All results below come from a machine-learned surrogate that estimates what the named method would give; none is a calculation or measurement. Some random noise has been added.

Within surrogate r2SCAN+rVV10, the impurity-modified work of separation for HfSi2(111) (C49 structure) coated with Bi(0001), with O at an areal density of 13.2 nm^-2 at the boundary (remark: this method has passed no lab check, and failed one on pairs that react) comes to 0.42 J/m2.
Our surrogate r2SCAN+rVV10 estimate of the work of adhesion (energy per area to part the interface into relaxed surfaces, leaving the impurity where the energy is lower) for the interface between K(110) and tungsten carbide-type MoC(10-11) containing 7.5e14 Cl atoms per square centimetre (remark: this method has passed no lab check, and failed one on pairs that react) is 0.34 J/m2.
System: the Au(111)/rock salt-type KCl(001) stack with 8.6 Cl atoms per square nanometre between the layers (remark: not checked against measurements); functional: surrogate r2SCAN; relaxed film-substrate work of separation: about 0.17 J/m2.
Entry for the Ag(001)/MoSi2(001) (molybdenum disilicide structure) interface after the addition of 6.5e14 atoms/cm² of O (remark: this method has passed no lab check, and failed one on pairs that react): surrogate r2SCAN+rVV10 relaxed separation work = about 1.50 J/m2.
At the surrogate r2SCAN level, the relaxed separation energy per unit area for the TiN(001)/zinc blende-type SiC(110) interface after the addition of 0.12 ML of Cl (remark: not checked against measurements) is 0.3 J/m2.
Evaluating the interfacial work of separation for the Cr(110)/La2O3(0001) (A-type sesquioxide structure) stack with N at a dose of 9.4e14 cm^-2 between the layers (remark: this method failed a lab check: a work of adhesion's change between two substrates) with surrogate r2SCAN+rVV10 gives 1.2 J/m².
Question: For an overlayer of Bi(0001) on BaO-ended cubic perovskite-type BaTiO3(001) with F at an areal density of 9.9 nm^-2 at the buried interface (remark: this method failed a lab check: a work of adhesion's change between two substrates), what is the relaxed interfacial work of separation in surrogate r2SCAN+rVV10? Answer: about 0.96 J/m2.
In surrogate r2SCAN, the relaxed film-substrate work of separation associated with V-ended 211 MAX-type V2AlC(0001) covered first with 2.0e14 S atoms per square centimetre and then with Cu(001) (remark: not checked against measurements) is 2.9 J/m2.
